Estimates for ideal, clean interfaces

| Crystal | Functional | Remark | Interfacial work of separation [J/m^2] |
|---|---|---|---|
| Pmmn RuB2(110)/P21/c SrNb2O6(010) interface | ML-r²SCAN+rVV10 | this method failed a lab check: work of separation | 1.74 |